Within ML-r²SCAN+rVV10, InZr3Se8 in R-3m is found to have an elastic constant C44 of 3 GPa. Si6Cl16CoN10O8 in P-1 was studied in ML-r²SCAN+rVV10, where its elastic constant C44 equals 9 GPa. Within ML-r²SCAN, La3PdIr2Sn3 in P-62m is found to have an elastic constant C44 of 52 GPa. Within ML-r²SCAN, CaZnSn2Al in I-4m2 is found to have an elastic constant C44 of 6 GPa. Within ML-r²SCAN, CaMgAl2Ge2 in P-3m1 is found to have an elastic constant C44 of 21 GPa. Within ML-r²SCAN, Mg4Ti4AlGa2 in P-3m1 is found to have an elastic constant C44 of 45 GPa. Within ML-r²SCAN, CaNi2GeMo9P7 in I4mm is found to have an elastic constant C44 of 88 GPa. Co12IrPt11 in P4/mmm was studied in ML-r²SCAN, where its elastic constant C44 equals 128 GPa. RhNi6Sn in P4/mmm was studied in ML-r²SCAN, where its elastic constant C44 equals 114 GPa. EuOs6Se4S4 in Pmmm was studied in ML-r²SCAN, where its elastic constant C44 equals 49 GPa. KMn(SnO4)2 in P-1 was studied in ML-r²SCAN, where its elastic constant C44 equals 19 GPa. SrSnAl4 in Cmcm was studied in ML-r²SCAN, where its elastic constant C44 equals 25 GPa. Within ML-r²SCAN, CuNi2SnTe2 in P6_3/mmc is found to have an elastic constant C44 of 19 GPa. ordered Zn0.4Hg0.6Si0.5Ge0.5P2 in P2_1/c was studied in ML-r²SCAN, where its elastic constant C44 equals 44 GPa. MoPd3 in Pm-3m was studied in ML-r²SCAN, where its elastic constant C44 equals 113 GPa. Within ML-r²SCAN, Hf3PtIr2Ga2Al in Amm2 is found to have an elastic constant C44 of 85 GPa. Au7Ga3 in C2/m was studied in ML-r²SCAN, where its elastic constant C44 equals 20 GPa. Y6Ag5Ta in Cmmm was studied in ML-r²SCAN, where its elastic constant C44 equals 35 GPa. NaInCl4 in P2/c was studied in ML-r²SCAN+rVV10, where its elastic constant C44 equals 11 GPa. Bi2MgS4 in R-3m was studied in ML-r²SCAN+rVV10, where its elastic constant C44 equals 19 GPa. Within ML-r²SCAN, ZrTa6Mo2 in C2/m is found to have an elastic constant C44 of 65 GPa. Within ML-r²SCAN+rVV10, C4H14I2O6P2Zn2 in P2_1/c is found to have an elastic constant C44 of 8 GPa. Mg6Cd3In in P21/m was studied in ML-r²SCAN, where its elastic constant C44 equals 20 GPa. Within ML-r²SCAN, ZrZn4Ag3 in R-3m is found to have an elastic constant C44 of 29 GPa. Hg5O4Br2 in Ibam was studied in ML-r²SCAN, where its elastic constant C44 equals 10 GPa. Within ML-r²SCAN, Fe3Al2Ge4 in C2 is found to have an elastic constant C44 of 84 GPa. CaIn2S4 in P4/nbm was studied in ML-r²SCAN+rVV10, where its elastic constant C44 equals 14 GPa. Within ML-r²SCAN, Pa2C3 in I-43d is found to have an elastic constant C44 of 102 GPa. Within ML-r²SCAN, CrNi3Au2 in Cmmm is found to have an elastic constant C44 of 90 GPa. Within ML-r²SCAN, Hf2MgTi2Mn3Ga4Ir2 in P-4m2 is found to have an elastic constant C44 of 92 GPa. Within ML-r²SCAN+rVV10, LiBi3Te5 in C2/m is found to have an elastic constant C44 of 17 GPa. CaZnP2O7 in Imma was studied in ML-r²SCAN, where its elastic constant C44 equals 54 GPa.